We used a machine-learned model to estimate what the named method would give for every value below; these are not calculations or measurements. Some random noise has been added.

Applied to the nearest-neighbour pair of Fe at a site normally held by Si and an interstitial S atom in SiGe (F-43m), ML-estimated HSE06 gives the defect binding energy (pair and separate parts all uncharged, positive means bound) as 1.45 eV.
In this work, the binding energy for a pair of adjacent defects in silicon comprising Te substituting for Si and a single F interstitial (remark: all defects neutral) at the ML-estimated HSE06 level is about 1.0 eV.
For the Ni interstitial as a nearest neighbour of Ca occupying one Si site in silicon, the binding energy (separated minus paired, all defects neutral) at the ML-estimated HSE06 level of theory is about 2.3 eV.
The ML-estimated HSE06 result for the neutral-interstitial binding energy of Si (Fd-3m) containing an interstitial Mn atom attached to a complex of one vacancy and two Ga on adjoining lattice sites is 2.4 eV.
With ML-estimated HSE06, the total cluster binding energy for a vacancy whose nearest neighbours include three P and one N in Ge (remark: all defects neutral) is 6.0 eV.
In ML-estimated HSE06, the defect-pair binding energy (all species neutral, positive for attraction) associated with In occupying one Si site and Fe at an interstitial site on neighbouring sites in SiGe, ordered as zinc blende (the real alloy is random) is about 1.50 eV.
With the ML-estimated HSE06 functional, the defect-defect binding energy for an extra S atom between lattice sites paired with Cu on the Ge sublattice at nearest-neighbour distance in SiGe, ordered as zinc blende (the real alloy is random) (remark: all defects neutral) works out to 1.33 eV.
Estimated cluster binding energy (isolated neutral vacancy and dopants minus the neutral cluster) for the SiN3V cluster in germanium (ML-estimated HSE06): 5.0 eV.
Question: For an interstitial vanadium atom attached to a vacancy whose nearest neighbours include four Sn in Si, what is the interstitial detachment energy (cost of moving the added interstitial far from the cluster, all species neutral) in ML-estimated HSE06? Answer: 1.7 eV.
If you need the complex binding energy (sum of the two neutral formation energies minus that of the neutral pair) for Cd substituting for Ge and a single S atom replacing Si side by side in SiGe, ML-estimated HSE06 gives 2.49 eV.
For the pair binding energy (neutral charge states, negative if unbound) of an interstitial O atom with an interstitial Cr atom as its nearest neighbour in SiGe, ordered as zinc blende (the real alloy is random), ML-estimated HSE06 yields 0.39 eV.
Entry for a vacancy decorated with three S on adjacent substitutional sites in silicon with an extra Mn atom between lattice sites attached: ML-estimated HSE06 interstitial trapping energy (energy before capture minus energy after, neutral charge states throughout) = 1.3 eV.
The short answer is that the ML-estimated HSE06 binding energy of the added interstitial for the complex formed when the Li interstitial joins the vacancy-dopant cluster Sb3V in Si (Fd-3m) (remark: all defects neutral) is about 1.05 eV.
The neutral-pair binding energy (positive when the pair is more stable than its separate neutral parts) obtained with ML-estimated HSE06 for a defect pair in Si (Fd-3m) with F at an interstitial site next to Pt occupying one Si site is 0.85 eV.
ML-estimated HSE06 pair binding energy for the first-neighbour pair formed by an interstitial Ta atom and an extra N atom between lattice sites in silicon (remark: all defects neutral): 2.09 eV.
The ML-estimated HSE06 prediction for the pair binding energy (energy of the isolated neutral defects minus that of the neutral pair) of interstitial Mo adjacent to the H interstitial in germanium is 1.66 eV.
Going by ML-estimated HSE06, the pair dissociation energy (energy needed to split the neutral pair into isolated neutral defects) for silicon with substitutional Y on the Si site sitting right next to Re occupying one Si site should be about 2.2 eV.
As for a vacancy with one Se and one In on neighbouring lattice sites in Si (Fd-3m), the total complex binding energy (summed formation energies of the neutral constituents minus that of the neutral cluster) with ML-estimated HSE06 comes out at 5.0 eV.
